Machine-learning estimates, not calculations

When bromine diffusing interstitially in α-quartz silicon dioxide (1- charge state) is calculated with surrogate HSE06, the migration barrier is 0.22 eV.